Machine-learning estimates, not calculations

{"formula": "F-43m AlSb(110) deposited on F-43m ScNiBi(110)", "xc": "ML-r2SCAN+rVV10", "interface separation energy [J/m^2]": 1.9}